Learned estimates of DFT results (not calculations).

At the ML-r2SCAN+D3 level, amorphous S37As34Ge17Se12 (remark: a learned potential made the glass) shows a formation energy per atom (ΔEf) of -0.10 eV per atom.

According to ML-r²SCAN, amorphous Si55Y30La15 oxynitride with 20% N (remark: a learned potential made the glass) has a formation energy per atom (ΔEf) of -2.92 eV per atom.

At the ML-r²SCAN level, amorphous Y0.72Si0.28O0.93N0.48 (remark: a learned potential made the glass) shows a formation energy per atom (ΔEf) of -2.81 eV per atom.

According to ML-r2SCAN+D3, amorphous Ge39Sb13Se20S28 (remark: a learned potential made the glass) has a formation energy per atom (ΔEf) of -0.11 eV per atom.